We used a machine-learned model to estimate what the named method would give for every value below; these are not calculations or measurements. Some random noise has been added.

Note that the ML-HSE06 hybrid DFT binding energy (positive if they attract) (between neutral defects) for the V<sub>Sn</sub>–Sr<sub>Sn</sub> complex in α-stannous oxide is about 0.3 eV.
We report the ML-HSE06 hybrid DFT complex binding energy (neutral defects, positive if bound) for Br on O's site next to interstitial Ni in HfO2 (Pca21) as about -0.2 eV.
The ML-HSE06 hybrid DFT pair binding energy (neutral defects, positive if bound) for Mn in an interstitial position neighboring a substitutional Cl impurity at the O site in tetragonal SnO is 0.55 eV.
Estimated association energy (positive means attraction) for neutral defects for Ge on Zn's site next to S on Te's site in ZnTe (F-43m) (ML-HSE06 hybrid DFT): about 0.7 eV.
In this work, the binding energy (positive if they attract) (between neutral defects) for a complex of the Mn interstitial and a Sb substitutional on Se in ZnSe at the ML-HSE06 hybrid DFT level is 2.8 eV.
Within ML-HSE06 hybrid DFT, the Eb (isolated defects minus complex) for neutral pair from neutral constituents for the Ag–H complex (Ag_{i}–H_{N}) in beta-Si3N4 comes to about 2.4 eV.
For the binding energy E_b (neutral pair from neutral constituents, positive means attraction) for a pair made of a lithium interstitial defect and a hydrogen-on-oxygen substitution in rutile TiO2, the ML-HSE06 hybrid DFT value is about 1.8 eV.
According to ML-HSE06 hybrid DFT, the binding energy Eb for neutral pair from neutral constituents (isolated defects minus complex) for Y on Ga's site next to interstitial Mo in zinc-blende GaP (F-43m) equals 0.2 eV.
With exchange and correlation described by ML-HSE06 hybrid DFT, the association energy (neutral defects, positive means attraction) for the (Hf_{N} + Va_{O}) complex in Si2N2O (Cmc21) is 3.0 eV.
Property: binding energy (positive if they attract) (between neutral defects); system: a vacancy of Hf next to H on O's site in HfZrO4 (Pc, an ordered alloy); ML-HSE06 hybrid DFT value: 3.8 eV.
If you need the complex binding energy (positive means attraction) for neutral defects for a substitutional bismuth impurity at the nitrogen site neighboring sodium in an interstitial position (Bi_N–Na_i) in wurtzite GaN (P63mc, No. 186), ML-HSE06 hybrid DFT gives about 0.3 eV.
